Values estimated by a neural network for known or invented materials:

* Pd7SnSb2As2 (I4/mmm): ML-r2SCAN ΔEf -0.4 eV/atom
* Pt3Sn/InGaAs2 (001): ML-r2SCAN γ_int 0.4 J/m²
* trigonal La2O2S (0001)/cubic PbTe (100) heterojunction: ML-r2SCAN+rVV10 with HSE06 band edges Ev(La2O2S) - Ev(PbTe) -1.6 eV
* Cs2CuAgBr2Cl2 (P-1): ML-r2SCAN+rVV10 modulus of rigidity 7 GPa
* Mg3Mo2O9 (C2/c): ML-HSE06 optical dielectric constant 2.9
* monolayer SnS2 on Pt(110): ML-r2SCAN+rVV10 with HSE06 band edges (remark: this method failed a lab check) Schottky barrier to the conduction band 0.3 eV
* glassy Al2O3–HfO2–ZrO2 (43.9 mol% Al2O3, 28.8 mol% HfO2, 27.3 mol% ZrO2): ML-r2SCAN with HSE06's shift (remark: a learned potential made the glass; this method failed a lab check) estimated optical band gap Eg from the Tauc plot 5.6 eV
* Ba0.5Sr0.5TiO3/YInO3 heterostructure (substrate: SrTiO3(001)): an ML model of a dielectric-dependent hybrid with spin–orbit coupling (remark: this method failed a lab check) Ev(Ba0.5Sr0.5TiO3) - Ev(YInO3) 0.2 eV
* YPdSi (P21/c), neutral Y vacancy, Y-rich: ML-r2SCAN energy of formation 3.9 eV
* Rb3CoO3 (P-1), at 300 K: ML-r2SCAN+U lattice thermal conductivity without isotope scattering 0.9 W m-1 K-1
* Sr5(O2)(RuO4)3 (P63/m): ML-r2SCAN K0 70 GPa
* Mo2Se3S (P3m1), F on S's site: ML-r2SCAN+rVV10 with HSE06 band edges (remark: further charges may be stable) (0/+1) CTL above the VBM 0.5 eV